ML-r2SCAN, with PBEsol+U's ε∞ predicts that Zn$_3$MnTe$_4$ (space group I$\bar{4}$2m, tetragonal) has a static k value of 11.
ML-r2SCAN and r2SCAN+rVV10 gives MnSe2 (space group Pa-3) a static k value of 15.
ML-r2SCAN and HSE06 predicts that Mg$_2$AsP (space group Pnnm, orthorhombic) has a static k value of 14.
ML-r2SCAN+U and HSE06 gives Pb$_2$NiF$_6$ (space group P$\bar{3}$, trigonal) a static k value of 27.
ML-r2SCAN+rVV10 predicts that Li$_2$SrCa$_2$Si$_2$Sb$_4$Se$_2$ (space group R$\bar{3}$m, rhombohedral) has a static k value of 16.
ML-r²SCAN gives CrTe$_8$Se$_7$O$_{32}$ (space group P1, triclinic) a static k value of 15.
ML-r2SCAN+U and HSE06 predicts that ZrSnGe2O7 (space group C2) has a static k value of 32.
ML-r2SCAN and r2SCAN+rVV10 predicts that BaBi$_2$Te$_4$ (space group Cmc2$_1$, orthorhombic) has a static k value of 46.
ML-r²SCAN predicts that RbVO$_3$ (rubidium metavanadate) (space group P$\bar{1}$, triclinic) has a static k value of 8.
ML-r²SCAN predicts that Rb2ScInO4 (space group P-3m1) has a static k value of 13.
ML-r2SCANh gives Ba7CaTa32O88 (space group P312) a static k value of 22.
ML-r²SCAN predicts that Ba$_4$SnSbN$_3$ (space group P$\bar{6}$m2, hexagonal) has a static k value of 21.
ML-HSE predicts that LaAlO$_3$ (lanthanum aluminium oxide) (space group Pnma, orthorhombic) has a static k value of 24.
ML-r²SCAN predicts that MgBi$_2$SnO$_6$ (space group R3, rhombohedral) has a static k value of 33.
ML-r²SCAN gives Al$_7$Zn$_2$P$_7$ (space group R3m, rhombohedral) a static k value of 13.
ML-r2SCAN and r2SCAN+rVV10 predicts that CsTlWS4 (space group P21/m) has a static k value of 9.
ML-r2SCANh predicts that SbTa$_3$O$_9$ (space group P6$_3$, hexagonal) has a static k value of 39.
ML-r²SCAN gives Ba$_2$CrO$_5$ (space group C2/m, monoclinic) a static k value of 11.
ML-r2SCANh predicts that BaGaAsO (space group P6$_3$mc, hexagonal) has a static k value of 13.
ML-r2SCAN+U and HSE06 gives Sr$_6$BiRh(BO$_3$)$_6$ (space group Cm, monoclinic) a static k value of 12.
ML-r2SCAN and r2SCAN+rVV10 predicts that AgGaSi2S6 (space group P-31c) has a static k value of 11.
ML-r2SCAN0 gives SrZnO2 (space group P3121) a static k value of 12.
ML-r²SCAN predicts that GdGeF7 (space group P21) has a static k value of 7.
ML-r2SCAN and r2SCAN+rVV10 gives LaMgGaTe$_4$ (space group Ama2, orthorhombic) a static k value of 13.